ML-DFT (PBEsol) predicts that a neutral Co vacancy in Ti6CoPd (Pm-3) (Co-rich) has a ΔEf of 2.8 eV.
ML-r2SCAN meta-GGA predicts that glassy B0.55Y0.27Al0.18O1.5 (remark: a learned potential made the glass) has a static dielectric constant ε0 of 9.
ML-DD-RSH-CAM gives an oxygen vacancy defect (Vac(O)) in gadolinium oxide chloride (GdOCl) (P4/nmm, No. 129) (remark: further charges may be stable) a (0/+) donor level above the valence band of 4.9 eV.
ML-r2SCAN meta-GGA predicts that Au2CaSn9 (I4_1/amd, No. 141) has a plasma frequency of 3.8 eV.
ML-r2SCAN and r2SCAN+rVV10 gives GaInP3Sc (Ama2, No. 40) a high-frequency dielectric constant ε∞ of 11.
ML-r2SCAN meta-GGA gives a neutral Hg vacancy in IrHgIn3 (Pm-3m) (Hg-rich) a ΔEf of 0.5 eV.
ML-r2SCAN meta-GGA predicts that C13HF9N2 (100) (P-1, No. 2) has an ionisation energy of 6.3 eV.
ML-r2SCAN meta-GGA gives CuF8Li2Tl (P-1, No. 2) a predicted bandgap energy of 1.3 eV.